Surrogate-model predictions

Formula & Space group & Case & Theory & Result \\
\hline
β-Ga2O3 & - & Sn on Ga's site next to interstitial Ga & estimated HSE06 & binding energy when E_F lies at the host's own trapped hole's level -1.18 eV \\
hexagonal GaN & - & nickel atom at an interstitial site beside cadmium in place of one gallium atom & surrogate HSE06 & energy lowering upon pairing, Cd_Ga(-1) + Ni_i(+1) → Cd_Ga–Ni_i(0) 0.85 eV \\
zinc-blende GaAs & F-43m & Ba on the Ga site paired with Li at a Ga site & surrogate HSE06 & binding energy (positive if they attract) (Fermi level at mid-gap) 0.11 eV \\
C & Fd-3m & interstitial N atom next to the Li_C substitutional defect & ML-predicted HSE06 & complex binding energy for total charge +1 4.9 eV \\
hexagonal La2O3 & - & nearest-neighbor pair of C replacing an O atom and an As_La substitution & ML-estimated HSE06 & neutral binding energy 2.61 eV \\
α-Al2O3 & - & nearest-neighbour configuration of a single Ta atom replacing Al and the Cl-on-O substitution & ML-estimated HSE06 & binding energy of the complex formed via Cl_O(+1) + Ta_Al(-1) → Cl_O–Ta_Al(0) 1.17 eV \\
rutile TiO2 & - & nearest-neighbor pair of Mg in place of one Ti atom and Be at a Ti site & ML-estimated HSE06 & binding energy (positive if they attract) (Be_Ti(+1) + Mg_Ti(0) → Be_Ti–Mg_Ti(+1)) 0.81 eV \\
bixbyite In2O3 & - & Be_In-V_In pair & estimated HSE06 & binding energy (positive if they attract) (Be_In(-1) + v_In(-2) → Be_In–v_In(-3)) 0.09 eV \\